Machine-learning estimates:

With ML-r²SCAN, we obtain for Cu2SrSiSeS3 (#8) a mh* of 1.01 m₀.
With ML-r²SCAN, we obtain for KNa3Pa4O12 (Im-3) a mh* of 1.49 m₀.
Calculations on CsF (#225) with ML-r2SCAN+rVV10 yield a mh* of 2.33 m₀.
Calculations on Mg2Zn5AlOF15 (#15) with ML-r²SCAN yield a mh* of 9.4 m₀.
With ML-r²SCAN, we obtain for GeSiS (#14) a mh* of 0.53 m₀.
Calculations on Sr2NiF6 (#64) with ML-r²SCAN yield a mh* of 25.9 m₀.
Calculations on Ca6Bi3As (#14) with ML-r2SCAN+rVV10 yield a mh* of 0.95 m₀.
Calculations on Na2MgGeTe4 (Pmn21) with ML-r2SCAN+rVV10, averaged at 300 K yield an average hole effective mass of 0.94 m₀.
With ML-HSE06 + SOC, we obtain for Bi2OS2 (#129) a mh* of 0.248 m₀.
Calculations on K2LiGa3S6 (P42/mcm) with ML-r²SCAN yield a mh* of 1.52 m₀.
Calculations on C5H7N11O6 (#2) with ML-r2SCAN+rVV10 yield a mh* of 10.9 m₀.
Calculations on Al2Ga6Te9S3 (#9) with ML-r²SCAN yield a mh* of 0.95 m₀.
With ML-r2SCAN+rVV10, we obtain for BaNa4GaBr8 (Cmm2) a mh* of 7.7 m₀.
Calculations on Mn2Sn3O8 (#12) with ML-r²SCAN yield a mh* of 5.3 m₀.
With ML-r²SCAN, we obtain for InTaO3 (R-3) a mh* of 0.42 m₀.
With ML-r2SCAN+rVV10, we obtain for Fr2NaBi (#194) a mh* of 2.04 m₀.